Estimates for ideal, clean interfaces

We ran ML-predicted r2SCAN+rVV10 on P42/n Zr3Si(110) on Pnma ZrGe(110) and found that its ideal work of separation is 3.4 J/m2. When a hexagonal MoSe2(0001)/cubic KBr(100) junction is calculated with ML-predicted r2SCAN+rVV10, the ideal work of separation is 0.2 J/m2.